Surrogate-model predictions

| Crystal | Method | Remark | Result |
|---|---|---|---|
| P6/mmm HfB₂(112̄0) deposited on P4₂/mnm TiO₂(101) | ML-predicted r2SCAN+rVV10 | this method failed a lab check: work of separation | work of separation (WoS) 2.2 J/m^2 |
| Pm-3m LaMg(110) on Fm-3m Ag(111) | ML-predicted r2SCAN+rVV10 | - | work of separation (WoS) 1.98 J/m^2 |
| TiAl(101) on B-terminated NbB₂(0001) | ML-predicted r2SCAN+rVV10 | this method has passed no lab check, and failed one on pairs that react | interfacial cleavage energy 4.46 J/m^2 |
| Pb(111) on PbO(001) | ML-predicted r2SCAN+rVV10 | this method failed a lab check: a work of adhesion's change between two substrates | interfacial cleavage energy 0.4 J/m^2 |
| Fm-3m LaSe(100) on Pnma SrNbO3(010) | ML-predicted r2SCAN+rVV10 | - | work of separation (WoS) 1.33 J/m^2 |
| Fd3̄m SrPd₂(100) deposited on I4/mmm Sr₄P₂O(001) | ML-predicted r2SCAN+rVV10 | this method failed a lab check: work of separation | work of separation (WoS) 1.53 J/m^2 |
| Pm3̄m MgAg(110) deposited on Pnma SrRuO₃(100) | ML-predicted r2SCAN+rVV10 | - | work of separation (WoS) 2.3 J/m^2 |
| I4/mmm WSi₂(110) deposited on P6₃/mmc TaS₂(0001) | ML-predicted r2SCAN+rVV10 | - | work of separation (WoS) 1.41 J/m^2 |